Rough figures, taken from calculations and perturbed at random

Compound  Space group  System  Method  Remark  Result
monoclinic ordered Hf₀.₅Zr₀.₅O₂  Pc, No. 7  K hopping between interstitial positions, ordered ferroelectric, +1 charge state  approximate HSE06  -  E_mig along [0 0 1] 1.78 eV
cubic Y₂O₃  Ia3̄, No. 206  N-on-O substitution next to H at an interstitial site  approximate HSE06  -  E_bind (positive means attraction) for neutral defects 4.2 eV
β-Si3N4  P63/m  C on Si's site next to O on N's site  approximate HSE06  some electrons of C_Si–O_N(-3) may be the host's own; C_Si–O_N(-7) can rearrange into a lower defect; the host may rearrange around C_Si–O_N(-7); C_Si–O_N(-7) may not be converged; some electrons of C_Si–O_N(-7) may be the host's own  E_CBM - E(3-/7-) 0.59 eV
monoclinic HfO2  P21/c  La on Hf's site next to N on O's site  approximate HSE06  La_Hf–N_O(+1) has rearranged away from the named sites; the host may rearrange around La_Hf–N_O(+1)  E_bind (positive means attraction) for La_Hf′ + N_O•• -> (La_Hf-N_O)• 1.12 eV